Estimates for ideal, clean interfaces

compound  theory  remark  work of separation [J m-2]
SnSe2(0001) [P-3m1] with a ScPt(110) [Pm-3m] overlayer  ML-predicted r2SCAN+rVV10  this method failed a lab check: work of separation  2.17